# Surrogate-model predictions for real and hypothetical materials (not calculations)

| compound | symmetry | case | theory | remark | donor level (+/0) above Ev [eV] |
|---|---|---|---|---|---|
| Ca₅ZnO₆ | C2/m | Al substituting for Zn | ML-HSE06 | further charges may be stable | 4.58 |
| K2LiGaF6 | I4/mmm | Mg on Li's site | ML-r2SCAN with HSE06 band edges | further charges may be stable | 7.65 |